Approximate values: calculated results with some random noise added.

Our approximate r²SCAN estimate of the E_m along [0 0 1] for Ru diffusing interstitially in α-quartz GeO₂ (P3₁21, 2+ charge state, unpaired electrons: 2) (remark: If the spin changes on the way, to 4 unpaired electrons, the barrier in r2SCAN could be as low as 0.44 eV; If the spin changes on the way, to 4 unpaired electrons, the barrier in HSE06 could be as low as 0.42 eV) is about 0.6 eV.
Here the interface segregation energy E_seg with respect to bulk Si for interstitial fluorine at the interface of Si₀.₅Ge₀.₅ grown on (110)-oriented silicon (2D concentration of 1.19×10¹⁴ atoms per cm²) (remark: the alloy is an ordered stand-in) is given by approximate HSE06 as -0.02 eV.
In approximate r²SCAN, the energy of the lowest-lying structure found with net charge +2 and pair distance 3.64 Å, referenced to the closest pair associated with a F–Zr defect pair (F_O–Zr_Ga) in monoclinic Ga₂O₃ is about -0.14 eV.
The approximate HSE06 value of the charge-state transition level (−1/0) referenced to the VBM for a Ga–S defect pair (Ga_Si–S_C) in 4H-SiC (P6₃mc) (remark: at or just beyond a band edge in HSE06) is about 3.33 eV.
According to approximate HSE06, the site energy w.r.t. the main interface site (substitutional, bulk-like Si) for the Si₀.₅Ge₀.₅/Si(001) heterojunction with Al on an interfacial Ge or Si site (2D concentration of 1.69×10¹⁴ atoms per cm²) (remark: the alloy is an ordered stand-in) equals 0.31 eV.
